Machine-learning estimates, not calculations

With ML-predicted HSE06, we obtain for the nearest-neighbour pair of the Lu-on-Hf substitution and Mg occupying one Hf site in polar orthorhombic HfO2 an association energy for Lu_Hf(-1) + Mg_Hf(+1) → Lu_Hf–Mg_Hf(0) of 0.85 eV.

With ML-HSE06, we obtain for As on Si's site next to K on Si's site in 4H-SiC [P63mc] (remark: shallow levels aren't counted) a ε(0/-1) − E_V of 1.43 eV.

With estimated DFT-HSE06, we obtain for a complex of an interstitial vanadium atom and an interstitial Be atom in elemental silicon a complex binding energy for Beᵢ[1+] + vanadiumᵢ[1+] -> (Beᵢ–vanadiumᵢ)[2+] (energy released on pairing) of 0.76 eV.

Calculations on Sn substituting for Ga next to an extra, interstitial Ga atom in β-Ga2O3 with ML-predicted HSE06 yield a E_B (neutral) of -0.23 eV.

Calculations on the +2 state of the interstitial Sn atom in ZrO2 (monoclinic) with estimated r2SCAN yield a migration enthalpy of 2.39 eV.

Calculations on a complex of a Se_O substitution and an extra, interstitial Co atom in α-Al2O3 with surrogate HSE06 (remark: shallow levels aren't counted) yield a +4/+3 ionization level above the VBM of 0.46 eV.

With ML-estimated HSE06, we obtain for the H_i-Ni_i complex in wurtzite GaN (remark: shallow levels aren't counted) a +3/+2 level relative to the VBM of 0.28 eV.